Machine-learning estimates, not calculations

Pm-3m ZrIr3(100) on Pnma BaSi2O5(100); ML-estimated r²SCAN+rVV10 (remark: this method failed a lab check: work of separation); work of separation per unit area: 0.65 J/m2
MgB2(0001) (P6/mmm) grown on NbIr(110) (P4/mmm); ML-estimated r²SCAN+rVV10; work of separation per unit area: 5.61 J/m2
NiAl(111) (Pm-3m) grown on Y2BiO2(101) (I4/mmm); ML-estimated r²SCAN+rVV10; work of separation per unit area: 2 J/m2
Ag(100) (Fm-3m) grown on YSi2(101) (I41/amd); ML-estimated r²SCAN+rVV10; work of separation per unit area: 1.91 J/m2
ZnCO3(10-14) (R-3c) grown on MgCO3(10-14) (R-3c); ML-estimated r²SCAN+rVV10; work of separation per unit area: 1.37 J/m2
Pa-3 MgSe2(100) on I4/mmm Ca4P2O(001); ML-estimated r²SCAN+rVV10; work of separation per unit area: 1.67 J/m2
Pm-3m TmMg(110) on P-43m Cu3TaS4(110); ML-estimated r²SCAN+rVV10 (remark: this method failed a lab check: work of separation); work of separation per unit area: 2.05 J/m2
CuInSe2(110) (I-42d) grown on SiGe(110) (F-43m); ML-estimated r²SCAN+rVV10; work of separation per unit area: 1.85 J/m2
Bi(01-12) (R-3m) grown on YMg(111) (Pm-3m); ML-estimated r²SCAN+rVV10; work of separation per unit area: 2.2 J/m2
Ta(110) (Im-3m) grown on B(11-20) (R-3m); ML-estimated r²SCAN+rVV10 (remark: this method failed a lab check: work of separation); work of separation per unit area: 4.04 J/m2
Pt2Si(112) (I4/mmm) grown on Al(110) (Fm-3m); ML-estimated r²SCAN+rVV10; work of separation per unit area: 3.07 J/m2
Mo(110) (Im-3m) grown on TiW(111) (Fd-3m) [bcc (111)]; ML-estimated r²SCAN+rVV10; work of separation per unit area: 4.77 J/m2
V2AlC(0001) (P63/mmc) grown on CaAg(111) (Cmcm); ML-estimated r²SCAN+rVV10; work of separation per unit area: 2.49 J/m2
BiVO4(010) (Pbcn) grown on Si2N2O(110) (Cmc21); ML-estimated r²SCAN+rVV10; work of separation per unit area: 2.15 J/m2
Fm-3m SnTe(110) on Pnnm RuSb2(110); ML-estimated r²SCAN+rVV10; work of separation per unit area: 0.72 J/m2
P213 RhSi(110) on P4/nmm BiOI(001); ML-estimated r²SCAN+rVV10 (remark: this method failed a lab check: work of separation); work of separation per unit area: 0.31 J/m2
PdSi(101) (Pnma) grown on TiGe2(010) (Fddd); ML-estimated r²SCAN+rVV10; work of separation per unit area: 2.05 J/m2
Nd2O3(0001) (P-3m1) grown on TeO2(110) (P41212); ML-estimated r²SCAN+rVV10; work of separation per unit area: 0.99 J/m2
Ir3Si(101) (I4/mcm) grown on CoGe2(110) (Cmce); ML-estimated r²SCAN+rVV10; work of separation per unit area: 3.87 J/m2
VNi3(001) (I4/mmm) grown on NiGe(001) (Pnma); ML-estimated r²SCAN+rVV10; work of separation per unit area: 3.74 J/m2
MgAs4(100) (P41212) grown on GdTaO4(001) (P2/c); ML-estimated r²SCAN+rVV10; work of separation per unit area: 0.6 J/m2
Y(0001) in contact with GeO2(0001) (quartz structure); ML-estimated r²SCAN+rVV10 (remark: this method failed a lab check: a work of adhesion's change between two substrates); interface separation energy: 3.21 J/m2
BaNb7O9(001) (P4/mmm) grown on Ba2ZnAs2(010) (Ibam); ML-estimated r²SCAN+rVV10 (remark: this method failed a lab check: work of separation); work of separation per unit area: 0.82 J/m2
NiSb(10-11) (P63/mmc) grown on Ba2MgWO6(100) (Fm-3m); ML-estimated r²SCAN+rVV10 (remark: this method failed a lab check: work of separation); work of separation per unit area: 1.33 J/m2
Cmcm BaPd(010) on P-3m1 BaMg2P2(0001); ML-estimated r²SCAN+rVV10 (remark: this method failed a lab check: work of separation); work of separation per unit area: 0.71 J/m2
Ta5B6(010) (Cmmm) grown on Dy2O2Te(103) (I4/mmm); ML-estimated r²SCAN+rVV10 (remark: this method failed a lab check: work of separation); work of separation per unit area: 1.62 J/m2
Ta2B(001) (I4/mcm) grown on BaMg2Sb2(0001) (P-3m1); ML-estimated r²SCAN+rVV10 (remark: this method failed a lab check: work of separation); work of separation per unit area: 1.74 J/m2
Im-3 IrAs3(110) on Pn-3m Cu2O(110); ML-estimated r²SCAN+rVV10; work of separation per unit area: 1.67 J/m2
NbN(100) (Fm-3m) grown on TiSb2(101) (I4/mcm); ML-estimated r²SCAN+rVV10; work of separation per unit area: 1.4 J/m2
MgAu(111) (Pm-3m) grown on Tc(10-10) (P63/mmc); ML-estimated r²SCAN+rVV10; work of separation per unit area: 2.88 J/m2
K(110) in contact with ScPO4(100) (zircon type); ML-estimated r²SCAN+rVV10 (remark: this method failed a lab check: a work of adhesion's change between two substrates); interface separation energy: 0.67 J/m2
TiN(100) (Fm-3m) grown on LaSn3(110) (Pm-3m); ML-estimated r²SCAN+rVV10; work of separation per unit area: 0.96 J/m2